Machine-learning estimates, not calculations

Al (111) on top of CuAl2-type Ta2Si (101)
functional: ML-r²SCAN+rVV10
remark: this method has passed no lab check, and failed one on pairs that react
work of separation (WoS): 3.15 J/m²

ZnSe (111)A covered by Co2B (101)
functional: ML-r²SCAN+rVV10
remark: this method failed a lab check: work of separation
work of interfacial separation: 1.36 J/m²

Cu (111) on top of β-YF3-type YF3 (001)
functional: ML-r²SCAN+rVV10
remark: this method failed a lab check: a work of adhesion's change between two substrates
work of separation (WoS): 0.66 J/m²

NiSi (001) covered by Co2MnSi (111)
functional: ML-r²SCAN+rVV10
work of interfacial separation: 4.31 J/m²